A fitted model's guesses for real and hypothetical materials (not first-principles results)

| Formula | Symmetry | Case | Method | Remark | Result |
|---|---|---|---|---|---|
| K2La2PaS6 | C2/m | - | ML-r2SCAN+rVV10 | - | formation energy -2.1 eV per atom |
| BaLuYTiO6 (10-2) surface | Pc | from the bulk band edges | ML-HSE06 hybrid DFT | - | ionization potential 6.0 eV |
| monolayer SnO on VS2 | - | - | ML-r2SCAN+rVV10 | - | unrelaxed work of separation 0.3 J/m² |
| CaRh2Ga2 | I4/mmm | - | ML-r2SCAN meta-GGA | - | formation energy -0.8 eV per atom |
| amorphous Zn57Mg24Sn19 oxide | - | - | ML-r2SCAN meta-GGA | a learned potential made the glass | static dielectric constant 13 |
| La2Cu2O2TeS | P4mm | Mn on Cu's site | ML-r2SCAN with HSE06 band edges | further charges may be stable | transition level above valence band (0/-1) 2.0 eV |
| PbZrO3/SrHf0.5Ti0.5O3 interface, pseudomorphic on NaTaO3(001) | - | - | an ML model of a dielectric-dependent hybrid + SOC | this method failed a lab check | hole barrier from the first layer into the second 1.2 eV |
| Au(111)/SnO2(100) interface | - | - | ML-r2SCAN+rVV10 | this method failed a lab check | work of separation 0.7 J/m² |
| RbZnIn2P3 | Ama2 | - | ML-HSE06 hybrid DFT | - | predicted band gap 1.2 eV |
| GaP/In0.3125Al0.3125Ga0.375As interface, pseudomorphic on GaAs(001) | - | - | ML-HSE06 + SOC | this method failed a lab check | hole barrier from the first layer into the second -0.2 eV |
| Co2Al | P4/mmm | - | ML-r2SCAN meta-GGA | - | bulk modulus 181 GPa |
| Pd4SiGa (100) surface | C2/m | - | ML-RPBE | - | adsorption energy of CO by RPBE -0.7 eV |
| P21/c NdS2(100) on Fm-3m ZrO2(110) | - | - | ML-r2SCAN+rVV10 | this method failed a lab check | work of separation 1.0 J/m² |
| Ba2Ni3CuP4 | P-1 | - | ML-r2SCAN meta-GGA | - | shear modulus 42 GPa |
| FrZnI3 | Cmc21 | neutral Zn vacancy, Zn-rich | ML-r2SCAN+rVV10 | - | formation energy 2.8 eV |
| orthorhombic ScAlO3(001)/hexagonal CdSe(11-20) heterointerface, coincidence cell 2 | - | - | ML-r2SCAN+rVV10 with HSE06 band edges | - | valence offset (film less substrate) -1.8 eV |
| KNbO3/CaHf0.25Ti0.75O3 interface, pseudomorphic on SmScO3(001) | - | - | an ML model of a dielectric-dependent hybrid + SOC | this method failed a lab check | electron barrier from the first layer into the second 0.9 eV |
| CdGa4P4S | R3m | Sm(Cd) center | ML-r2SCAN with HSE06 band edges | further charges may be stable; 4f levels left out | transition level above valence band (+1/0) 2.2 eV |
| Ti8Ga15SiGe9 | P4/mmm | - | ML-r2SCAN meta-GGA | - | bulk modulus 109 GPa |
| Hf3Fe2Rh3Sn3 | Imm2 | - | ML-r2SCAN meta-GGA | - | formation energy -0.6 eV per atom |
| TiMn6Ga | P-4m2 | - | ML-r2SCAN meta-GGA | - | shear modulus 56 GPa |
| TlAlSe2 | C2/c | - | ML-r2SCAN meta-GGA | - | shear modulus 11 GPa |
| Na2MgZrTe4 | Aea2 | - | ML-r2SCAN meta-GGA | - | electronic permittivity by r2SCAN 7.4 |
| Pb4Lu2O7 | P21 | - | ML-HSE06 hybrid DFT | - | electronic permittivity 4.6 |